Approximate values from a learned model for materials that may not exist

With ML-r2SCAN+rVV10, we obtain for bct In(101) on tetragonal Pb2ZrTiO6(100) [perovskite (110)] (remark: this method failed a lab check) a work of separation per unit area of 0.77 J m-2.
With ML-r²SCAN, we obtain for triclinic Ba2Ca3Ge4B2O14 (P-1) a G-modulus of 37.7 GPa.
Calculations on orthorhombic BaAu3GaS4 (Pbca) with ML-r²SCAN yield an average electron effective mass of 0.51 m_e.
Calculations on bilayer CoSe2Br with ML-r2SCAN+rVV10 (remark: this method failed a lab check) yield a separation energy per unit area of 0.350 J m-2.
Calculations on a HfNi2Si2/ZnTe(110) Schottky contact with ML-r2SCAN with HSE06 band edges (remark: this method failed a lab check) yield an electron injection barrier of 1.15 eV.
With an ML model of a dielectric-dependent hybrid with spin–orbit coupling, we obtain for the β-Al1.5In0.5O3–β-Al0.5Ga1.5O3 heterointerface, coherently strained to (−201)-oriented β-Al1.25In0.25Ga0.5O3 (remark: this method failed a lab check) a barrier height for electrons going from the first layer to the second layer of -0.62 eV.
Calculations on an YPt2/4H-SiC(000-1) Schottky contact with ML-r2SCAN with HSE06 band edges (remark: this method failed a lab check) yield an electron injection barrier of 1.08 eV.
With an ML model of the bands' velocities (r2SCAN, with PBEsol's spin-orbit correction), we obtain for tetragonal TiTa2Si2 (P4/mbm) a plasma energy ħω_p (r2SCAN) of 2.47 eV.